Machine-learning estimates, not calculations

## α-quartz SiO2, single F atom replacing O next to the Cu_Si substitutional defect
ML-predicted HSE06 results
binding energy with the Fermi level at the conduction band's bottom: -0.31 eV

## HfO2 (Pca21), Be on Hf's site next to interstitial vanadium (V, which isn't a vacancy)
estimated HSE06 results
binding energy (positive means attraction) for neutral defects: 7.11 eV

## wurtzite GaN, Cl on N's site next to interstitial Na
estimated HSE06 results
pair binding energy for a Fermi level at the conduction band's bottom: 0.16 eV

## diamond cubic Si, chromium interstitial next to a sodium atom at an interstitial site
ML-estimated HSE06 results
binding energy (positive if they attract) (between neutral defects): 0.3 eV